Machine-learning estimates, not calculations

| Formula | Theory | Remark | Work of separation [J/m²] |
|---|---|---|---|
| cubic Rb2Se(110)/tetragonal InGaP2(112) [zincblende (110)] stack | ML-predicted r²SCAN+rVV10 | - | 0.72 |
| Pnnm PtGe2(110) on Fm-3m LiF(100) | ML-predicted r²SCAN+rVV10 | this method failed a lab check: work of separation | 0.21 |
| hexagonal Os(0001)/monoclinic HfS3(001) stack | ML-predicted r²SCAN+rVV10 | this method failed a lab check: work of separation | 1.52 |
| tetragonal WSi2(001)/cubic Si(111) stack | ML-predicted r²SCAN+rVV10 | this method failed a lab check: work of separation | 2.94 |
| tetragonal YB4(100)/hexagonal MoS2(0001) stack | ML-predicted r²SCAN+rVV10 | this method failed a lab check: work of separation | 0.95 |
| orthorhombic AlO2H(100)/cubic LiI(110) stack | ML-predicted r²SCAN+rVV10 | - | 0.28 |
| cubic Cu(100)/monoclinic Y2Si2O7(010) stack | ML-predicted r²SCAN+rVV10 | this method failed a lab check: work of separation | 1 |
| cubic FeNi3(110)/cubic Na(100) stack | ML-predicted r²SCAN+rVV10 | - | 1.45 |
| orthorhombic CaZrO3(001)/cubic CoCr2O4(100) stack | ML-predicted r²SCAN+rVV10 | - | 2.24 |
| cubic TiRe(110)/trigonal B2O3(01-11) stack | ML-predicted r²SCAN+rVV10 | this method failed a lab check: work of separation | 1.17 |
| Pm-3m ScPt3(110) on R-3m NaInSe2(10-14) | ML-predicted r²SCAN+rVV10 | this method failed a lab check: work of separation | 1.85 |
| C(001) (diamond structure)–Al3Sc(111) interface | ML-predicted r²SCAN+rVV10 | this method failed its lab check | 2.88 |